Surrogate-model predictions

* MgO (magnesium oxide) (Fm-3m, No. 225), Nb–Re complex (Nb_Mg–Re_Mg): surrogate HSE (remark: shallow levels aren't counted) (2+/1+) charge transition level below the CBM 2.26 eV
* 4H-SiC, Bi–H complex (Bi_Si–H_i): ML-predicted HSE (remark: shallow levels aren't counted) (2+/0) charge transition level below the CBM 2.02 eV